Estimated by a model fitted to DFT

| Compound | Space group | Case | Theory | Result |
|---|---|---|---|---|
| ZnTe | - | O on the Te site paired with a Te vacancy in charge state +2, zinc-blende | ML-predicted r2SCAN | activation energy for migration 1.42 eV |
| La2O3 | P-3m1 | migration of interstitial Nb, hexagonal, charge +2 | ML-estimated r2SCAN | migration barrier 1.77 eV |
| ZnS | - | +1 state of vacancy-mediated Re_Zn (V_Zn partner), zinc-blende | ML-estimated r2SCAN | activation energy for migration 2.13 eV |
| SiC | - | interstitially diffusing Ru, q = +4, 4H | estimated r2SCAN | migration barrier 3.02 eV |
| zinc-blende AlAs | - | Be in interstitial configuration [+2] | surrogate r2SCAN | diffusion barrier 0.58 eV |
| NiSi2 | - | vacancy-assisted Zn on Si sites (with V_Si), fluorite-type | surrogate r2SCAN | kinetic barrier to long-range diffusion 1.75 eV |
| CaF2 | Fm-3m | Sb_int in charge state +3, fluorite-type | ML-HSE06 | activation energy for migration 1.92 eV |
| GeO2 | P42/mnm | interstitial C diffusion, rutile, charge +4 | surrogate r2SCAN | migration enthalpy 1.32 eV |